Estimates, from a fitted model

Columns: ML-estimated formation energy [eV/atom]; ML-estimated volume per atom [Å³]
MgTi2S5 = -1.5 19.24
Br₃Ho₅O₁₀Se₂ = -2.8 16.83
LaCo0.75Fe0.25O2.985 = -2.6 11.53
Br₂FFe = -1.3 23.5
Eu₆H₂₃ = -0.46 10.93
Ag₄Zr = -0.08 17.76
NaAg9Te5 = -0.20 24.0
As₇Cs₃Ni₉ = -0.39 20.0
AlBRe = -0.43 11.36
Cr₅HO₁₆Zr₄ = -2.9 10.51
R3̄ CeNa₈O₆ = -2.0 14.23
Cl₂O₅ = -0.03 15.87
H₆Mo = 0.20 7.71
ReCl₂.₅₃Br₀.₇ = -0.72 26.6
ordered LiIn₀.₂₅Al₀.₇₅ = -0.23 16.84
CeCl₁₂K₅Si = -2.2 29.0
Nb2Cu4O9 = -1.8 11.94
Sr2BFO3 = -3.4 14.79
Be₀.₀₇Zn₀.₉₃O = -1.9 11.71
Er2TeW2O8 = -2.7 14.85
B₃.₅₂₂Ga₀.₇N = -0.35 8.65
AuCu₃Se₂ = -0.16 17.57
H₂O₅RuS = -1.2 10.26
RbSm₀.₉₈Y₀.₀₂S₂ = -2.1 28.4
Br₆CuRb₄ = -1.6 35.2
F₆Li₂Ni = -2.3 10.08
BrO₃Sn₂Tb = -2.2 19.94
InClO = -1.7 19.05
Br₂₁PdRb₁₀Tb₃ = -1.9 37.6
Cs₈S₁₉Ta₆ = -1.3 30.6
TmOF = -4.2 12.67
Fe0.85Co0.15S1.33 = -0.56 15.63